Surrogate-model predictions

According to surrogate r2SCAN+rVV10, a film of RuO2 (100) on ZrN (100) has a work per unit area to separate the interface into two free surfaces of 3 J m⁻².
According to surrogate r2SCAN+rVV10, a film of ZrTe (11-20) on ThO2 (110) (remark: this method failed a lab check: work of separation) has a work per unit area to separate the interface into two free surfaces of 0.9 J m⁻².
At the surrogate r2SCAN+rVV10 level, a film of ZrOS (110) on P (010) shows a work per unit area to separate the interface into two free surfaces of 0.3 J m⁻².
According to surrogate r2SCAN+rVV10, a film of ScSi (010) on LaZn (110) has a work per unit area to separate the interface into two free surfaces of 1.7 J m⁻².